Surrogate-model predictions

## Ru5Si3(110) (Pbam)/AlP(110) (F-43m) junction
ML-estimated r²SCAN+rVV10 results
remark: this method failed a lab check: work of separation
interface separation energy: 3.26 J/m²

## In(101) in contact with Re-terminated ReB2(0001)
ML-estimated r²SCAN+rVV10 results
remark: this method has passed no lab check, and failed one on pairs that react
work of interfacial separation per unit area: 2.86 J/m²

## NbIr3(100) (Pm-3m)/SrNb4O6(001) (P4/mmm) junction
ML-estimated r²SCAN+rVV10 results
interface separation energy: 1.9 J/m²

## AlTi4N3(0001) (P63/mmc)/PbS(100) (Fm-3m) junction
ML-estimated r²SCAN+rVV10 results
remark: this method failed a lab check: work of separation
interface separation energy: 3.5 J/m²

## Fm-3m Fe3Si(111) on P63/mmc Ta3AlC2(0001)
ML-estimated r²SCAN+rVV10 results
interface separation energy: 4.61 J/m²

## Ta2Te3(20-1) (C2/m)/ZrO2(11-1) (P21/c) junction
ML-estimated r²SCAN+rVV10 results
remark: this method failed a lab check: work of separation
interface separation energy: 0.37 J/m²

## Ag(001) in contact with polar orthorhombic hafnia-type HfO2(110)
ML-estimated r²SCAN+rVV10 results
remark: this method failed a lab check: a work of adhesion's change between two substrates
work of interfacial separation per unit area: 1.02 J/m²

## TaB2(0001) (P6/mmm)/NiSb2(101) (Pnnm) junction
ML-estimated r²SCAN+rVV10 results
interface separation energy: 3.07 J/m²

## BaGeO3(001) (P212121)/P(010) (Cmce) junction
ML-estimated r²SCAN+rVV10 results
interface separation energy: 0.41 J/m²

## B6O(10-11) (R-3m)/AgCl(100) (Fm-3m) junction
ML-estimated r²SCAN+rVV10 results
interface separation energy: 1.6 J/m²

## YB4(100) (P4/mbm)/YPO4(100) (I41/amd) junction
ML-estimated r²SCAN+rVV10 results
remark: this method failed a lab check: work of separation
interface separation energy: 1.22 J/m²

## Cd(0001) in contact with ZnF2(100)
ML-estimated r²SCAN+rVV10 results
remark: this method has passed no lab check, and failed one on pairs that react
work of interfacial separation per unit area: 0.41 J/m²

## Pt2Si(100) (I4/mmm)/ThOS(001) (P4/nmm) junction
ML-estimated r²SCAN+rVV10 results
remark: this method failed a lab check: work of separation
interface separation energy: 1.1 J/m²

## MoO2(101) (P42/mnm)/TmMg(100) (Pm-3m) junction
ML-estimated r²SCAN+rVV10 results
interface separation energy: 4.2 J/m²

## NiB(010) (Cmcm)/InAs(110) (F-43m) junction
ML-estimated r²SCAN+rVV10 results
remark: this method failed a lab check: work of separation
interface separation energy: 1.21 J/m²

## PtSe2(0001) (P-3m1)/Hf2Ge(101) (I4/mcm) junction
ML-estimated r²SCAN+rVV10 results
interface separation energy: 1.54 J/m²

## Ge4As2Te7(0001) (R-3m)/CaSO4(100) (Cmcm) junction
ML-estimated r²SCAN+rVV10 results
interface separation energy: 0.25 J/m²

## K3Bi(10-10) (P63/mmc)/InSe(0001) (P63/mmc) junction
ML-estimated r²SCAN+rVV10 results
interface separation energy: 0.28 J/m²

## Cmcm ZrSi(010) on C2/c Ta2O5(110)
ML-estimated r²SCAN+rVV10 results
remark: this method failed a lab check: work of separation
interface separation energy: 1.01 J/m²

## TaIr3(111) (Pm-3m)/ZrO2(111) (Fm-3m) junction
ML-estimated r²SCAN+rVV10 results
remark: this method failed a lab check: work of separation
interface separation energy: 1.67 J/m²

## C2/m TaSb2(10-1) on Fm-3m Au(100)
ML-estimated r²SCAN+rVV10 results
interface separation energy: 1.53 J/m²

## V2C(110) (Pbcn)/Ti2AlN(0001) (P63/mmc) junction
ML-estimated r²SCAN+rVV10 results
interface separation energy: 4.49 J/m²

## HfB2(0001) (P6/mmm)/Ag2SO4(011) (Fddd) junction
ML-estimated r²SCAN+rVV10 results
remark: this method failed a lab check: work of separation
interface separation energy: 2.82 J/m²

## Pm-3m CsPbBr3(100) on Fd-3m Si(100)
ML-estimated r²SCAN+rVV10 results
interface separation energy: 0.9 J/m²